A machine-learned model estimated all of the following values to approximate the stated functional; they are not calculations or measurements. Some random noise has been added.

The ML-predicted r2SCAN meta-GGA value of the segregation energy (negative when the best interface site is more stable than a site inside the semiconductor) for Er on SiGe(100) with the manganese interstitial at the interface (remark: an idealized interface) is -1.9 eV.
For the relaxed work of separation (impurity left on the energetically preferred surface) of the Pd(111)/CaO(110) (rock salt type) junction incorporating 7.7 atoms/nm² of sulfur (remark: not checked against measurements), ML-predicted r2SCAN meta-GGA yields 1.1 J/m².
The ML-predicted HSE06 hybrid DFT data give the defect binding energy (pair and separate parts all uncharged, positive means bound) for chlorine occupying one S site and the fluorine-on-S substitution in adjacent positions in the 1L MoS₂ lattice as about 0.8 eV.
We consider the Nb_i defect at an interface site in the Os (hcp)/Si(111) stack (remark: an idealized interface), for which the ML-predicted r2SCAN meta-GGA best-site segregation energy is about -2.72 eV.
In this work, the best-site segregation energy (interface minus semiconductor interior) for zinc at an interstitial site at the junction of RhGa (relaxed from COD 1540930) and Si(100) (remark: an idealized interface) at the ML-predicted r2SCAN meta-GGA level is about -1.8 eV.
